Machine-learning estimates, not calculations

Cmcm ScSi(111) on Fm-3m NbN(100) | ML-predicted r²SCAN+rVV10 | work of separation W_sep 2.17 J/m^2
monoclinic Pt3Si(110)/hexagonal Ti3AlC2(0001) stack | ML-predicted r²SCAN+rVV10 | work of separation W_sep 5.57 J/m^2
cubic LaRh2(100)/hexagonal Ta4AlC3(0001) stack | ML-predicted r²SCAN+rVV10 | work of separation W_sep 4.1 J/m^2
hexagonal Ta4AlC3(0001)/hexagonal AlN(0001)B stack | ML-predicted r²SCAN+rVV10 (remark: this method failed a lab check: work of separation) | work of separation W_sep 4.16 J/m^2